formula & symmetry & method & normal-incidence reflectivity from ε$_{∞}$ \\
\hline
CaGd2O4 & Pnma & ML-HSE06 & 0.107 \\
BaRa7Ca8O16 & I41/amd & ML-r2SCAN & 0.107 \\
tellurium disulfide & P2/c & ML-r²SCAN and r²SCAN+rVV10 & 0.247 \\
CdSnF$_{4}$ & P$\bar{1}$ & ML-HSE06 & 0.075 \\
SrMnF4 & P-1 & ML-r²SCAN+U and HSE06 & 0.0386 \\
Lu3AlInAgSe8 & P1 & ML-r²SCAN and r²SCAN+rVV10 & 0.205 \\
Cs$_{2}$CuPtSe$_{4}$ & Fddd & ML-HSE06 & 0.200 \\
C9H16BNS & Cc & ML-HSE06 & 0.0614 \\
KCuZnTiS$_{4}$ & Ama2 & ML-r²SCAN and r²SCAN+rVV10 & 0.151 \\
Sm$_{3}$AsO$_{7}$ & Cmcm & ML-r2SCAN & 0.121 \\
Cs2CdO2 & Pbcn & ML-r2SCAN & 0.099 \\
TmMn3V4O12 & R-3 & ML-HSE06 & 0.208 \\